Estimates, from a fitted model

Table. ML-estimated elastic constant c12 [GPa].
Ta0.8W0.2 168
TmLi2 17.2
Mn3In 52
Li2Sm6Ti6H6O25 88
Mg0.1Mn0.1Ni0.2Co0.2Cu0.2Zn0.2O [Fm-3m, No. 225] 120
Co0.86Cu0.14Pt3 200
ReGa2 98
K0.9Rb0.1F 14.6
Mo0.95Ni0.05 181
Cs3Cr2Rh3I18 9.8
RhFeO3 179
Ti1.7Ni0.3 91
SrNaF3 27.9
Ru0.97Co0.03I3 9.9
In0.98Zn0.02 32.4
Fe0.17Ni0.83 152
Co0.96Cu0.04Si 132
Sr2Li3InGeO7 60
Bi2Se2.88S0.12 25.6
Zn0.8Sc0.2In2Se4 29.6
CuMg0.2Nb0.8O3 82
Al0.72Co6.32Ge0.08W0.88 169
K2SnF6 19.6
Rb2AgF3 25.0
Pd0.7Ta0.3 214
BaLi15Sb3O16 59
La2Os 32.8
Nb0.8Mo0.2 [Im-3m, No. 229] 139
Li0.75Na0.25NiO2 73
V23N6 160
Nb3.2Ge0.8 128
Ga2Au3 97